Surrogate-model predictions

Formula  Method  Interface separation energy [J m⁻²]
P-1 HfZrO4(001) [baddeleyite (001)] on Pnma YAlO3(100)  ML-estimated r2SCAN+rVV10  2.26
cubic Li$_2$S(110) on top of tetragonal ZnSnP$_2$(110)  ML-estimated r2SCAN+rVV10  1.2
cubic ScPt(110) on top of hexagonal NiAs(10-11)  ML-estimated r2SCAN+rVV10  2.56
I4/mmm Bi2O2Te(103) on Pm-3m SrZrO3(110)  ML-estimated r2SCAN+rVV10  1.1